Crystal & Symmetry & Theory & Remark & Highest optical phonon frequency at Γ [cm^-1] \\
\hline
LiTiNbO$_{5}$ & I4/m, tetragonal & ML-r2SCAN0 & without LO-TO splitting & 945 \\